This document contains no calculations or measurements, only machine-learned estimates of what each named method would give. Some random noise has been added.

Here the separation energy per unit area (after relaxation, impurity kept on the side that minimizes the energy) for RuAl(110) bonded to β-YF3-type YF3(001) with 1.3e15 O atoms per square centimetre in between (remark: this method failed a lab check: a work of adhesion's change between two substrates) is given by ML-estimated r2SCAN+rVV10 as about 1.0 J/m2.
[ML-estimated r2SCAN+rVV10] The impurity-modified work of separation for the Pt(111)/SnO2(101) (rutile structure) interface after the addition of O at a coverage of 1/4 ML (remark: this method failed a lab check: a work of adhesion's change between two substrates) is 1.3 J/m².
The ML-estimated r2SCAN+rVV10 functional places the interfacial work of separation for the Bi(0001)/Fe2P-type Pd2Si(0001) junction incorporating H impurities at 4.8e14 cm⁻² (remark: this method has passed no lab check, and failed one on pairs that react) at 0.97 J/m².
For the Au(111)/Pd-ended delafossite-type PdCoO2(0001) interface after the addition of 0.57 ML of N (remark: this method has passed no lab check, and failed one on pairs that react), ML-estimated r2SCAN+rVV10 gives the work of separation (relaxed, with the impurity staying on whichever surface gives the lower energy) as about 1.4 J/m².
[ML-estimated r2SCAN+rVV10] The work of separation (relaxed separated slabs minus the joined interface, per unit area, with the impurity on its preferred side) for Ir(111) on α-silicon nitride-type Si3N4(0001) with 7.7 atoms/nm² of H trapped beneath the film (remark: this method failed its lab check) is about 1.04 J/m2.
ML-estimated r2SCAN+rVV10 film-substrate work of separation (including relaxation, with the impurity remaining on the surface where it is more stable) for the Ru(0001)/molybdite-type MoO3(100) boundary decorated with 13.9 atoms/nm² of H (remark: this method failed a lab check: a work of adhesion's change between two substrates): 0.43 J/m2.
ML-estimated r2SCAN+rVV10 predicts the separation energy per unit area (after relaxation, impurity kept on the side that minimizes the energy) for the Ag(001)-on-ZnO(10-10) (wurtzite structure) interface carrying 5.0 atoms/nm² of Cr (remark: this method failed a lab check: a work of adhesion's change between two substrates) to be 2.0 J/m².
The ML-estimated r2SCAN+rVV10 functional places the work of separation (relaxed separated slabs minus the joined interface, per unit area, with the impurity on its preferred side) for an interface holding H at a dose of 1.4e15 cm^-2 between Cu3Au(111) and rock salt-type MgO(001) (remark: this method failed a lab check: a work of adhesion's change between two substrates) at 0.5 J/m².
At the ML-estimated r2SCAN level, the relaxed adhesion energy (work per area to split the interface, minimized over which surface keeps the impurity) for W(110)/rhombohedral perovskite-type LaAlO3(11-20) with B impurities at 1.2e15 cm⁻² between film and substrate (remark: not checked against measurements) is 1.42 J/m².
Turning to the Nb(110)/polar orthorhombic hafnia-type HfO2(210) interface after the addition of 12.3 Cl atoms per square nanometre (remark: not checked against measurements), the ML-estimated r2SCAN relaxed work of separation (impurity left on the energetically preferred surface) amounts to 0.8 J/m2.
If ML-estimated r2SCAN+rVV10 is used for Au(111) on SrF2(111) (fluorite structure) with 0.77 ML of Cl where the two meet (remark: this method failed a lab check: a work of adhesion's change between two substrates), the resulting relaxed separation work (lower of the values for leaving the impurity on the film or on the substrate) is 0.4 J/m².
At the ML-estimated r2SCAN level, the relaxed interfacial work of separation for the Pt(111)/β-YF3-type YF3(010) junction incorporating an amount of S equivalent to 0.27 ML (remark: not checked against measurements) is 0.3 J/m².
ML-estimated r2SCAN work of separation for a film of Au(111) on Co2Si-type Ni2Si(210) with B at 6.4 atoms per nm² at the interface (remark: not checked against measurements): 1.9 J/m2.
With exchange and correlation described by ML-estimated r2SCAN+rVV10, the relaxed interfacial work of separation for Cd(0001) bonded to B-ended AlB2(0001) (aluminium diboride structure) with 9.2 atoms/nm² of S in between (remark: this method has passed no lab check, and failed one on pairs that react) is 0.6 J/m2.
The ML-estimated r2SCAN+rVV10 data give the relaxed adhesion energy (work per area to split the interface, minimized over which surface keeps the impurity) for RuAl(110)/Si3N4(10-10) (β-silicon nitride structure) with 6.3e14 atoms/cm² of S between film and substrate (remark: this method failed its lab check) as 0.69 J/m2.
